According to ML-r2SCAN meta-GGA, Ba6 Ca2 K1 (P-1, no. 2) has a formation energy of 0.0 eV per atom.

According to ML-r2SCAN meta-GGA, Sn2 Sr3 Zn2 (Immm, no. 71) has a formation energy of -0.6 eV per atom.

At the ML-r2SCAN meta-GGA level, Au2 Mn12 Ti1 U1 Zn1 (P-3m1, no. 164) shows a formation energy of -0.1 eV per atom.

According to ML-r2SCAN meta-GGA, V6Au5In (Immm) has a formation energy of -0.2 eV per atom.